Output of a DFT surrogate for known or invented materials (not simulated directly).

crystal; theory; remark; VBO (Al₀.₅Ga₀.₅As − Al₀.₆₈₇₅Ga₀.₃₁₂₅As) [eV]
Al0.5Ga0.5As/Al0.6875Ga0.3125As on InP(001); ML-HSE06+SOC; this method failed a lab check; 0.11